Machine-learning estimates, not calculations

Mo(110)/CoSi2(110)
functional: estimated r²SCAN+rVV10
remark: this method has passed no lab check, and failed one on pairs that react
ideal work of separation (W_sep): 4.4 J m⁻²

VB(010) (Cmcm)/Ca4Bi2O(001) (I4/mmm) stack
functional: estimated r²SCAN+rVV10
remark: this method failed a lab check: work of separation
separation work: 1.54 J m⁻²

PdGa(110) (P213)/TaTe4(100) (P4/mcc) stack
functional: estimated r²SCAN+rVV10
separation work: 1.11 J m⁻²

CuPd(110) on TiO2(100) (rutile structure)
functional: estimated r²SCAN+rVV10
remark: this method failed a lab check: a work of adhesion's change between two substrates
ideal work of separation (W_sep): 0.77 J m⁻²